Machine-learning estimates, not calculations

Within ML-predicted r2SCAN+rVV10, R-3 NaBiO3(0001) on P42/mnm ZnF2(101) is found to have a work of separation (WoS) of 0.42 J m⁻².